Estimates, from a fitted model

For each compound: ML-estimated bulk modulus [GPa]; ML-estimated enthalpy of formation [eV/atom]; ML-estimated modulus of rigidity [GPa]; ML-estimated total thermal conductivity [W m⁻¹ K⁻¹]; ML-estimated highest optical phonon frequency [cm⁻¹]
intermetallic EuNi [Cmcm, orthorhombic] 42.6 -0.20 19.6 15.0 170
HO₂Yb 110 -2.79 55 4.35 1800
Ce₂P (cerium phosphide) 57 -1.13 35.1 5.3 220
As₂FeS₄ 31.1 -0.31 17.9 2.13 410
CuAl₂F₈ (copper aluminum fluoride) 47.2 -3.29 39.9 3.61 770
AlCa₂LiMn₆Sn₅ 59 -0.31 35.3 2.35 320
BaOs₂As₂ (barium osmium arsenide) [I4/mmm, tetragonal] 84 -0.45 46.5 10.5 290
CsBeH₃ (cesium beryllium hydride) 14.9 -0.27 11.4 3.04 1700
LuReWO₈ (lutetium rhenium tungsten oxide) 64 -2.34 31.0 2.19 1100
MgZnF₄ (magnesium zinc fluoride) 95 -3.26 41.9 5.9 560
CoHfLaS₆Y 80 -1.85 39.0 1.08 370
intermetallic Ni₁.₂Au₀.₈Pb₀.₉₅₁ 97 -0.01 28.9 19.4 220
As₂CoPt₆ 210 -0.23 58 8.8 240
intermetallic Al₉Rh₁₃ 203 -0.86 96 33.1 370
Hf0.83Ta0.17C0.97 [Fm-3m] 254 -1.05 204 32.9 610
Ba₂V₂NiO₈ (barium vanadium nickel oxide) 74 -2.67 36.5 2.17 930